Estimates for ideal, clean interfaces

With ML-estimated r2SCAN+rVV10, we obtain for an AuSn(0001) (P63/mmc)/PdGe(011) (Pnma) stack an interfacial work of separation of 2 J/m².